Properties predicted by machine learning for possibly hypothetical materials (not first-principles results):

Bi₃Te₂Se [P-3m1] / ML-r2SCAN+rVV10 / elastic modulus (E) 47.9 GPa
ordered Sr₀.₅Ca₀.₅O₂ [C2] / ML-r²SCAN / magnitude of dh 0.22 pC/N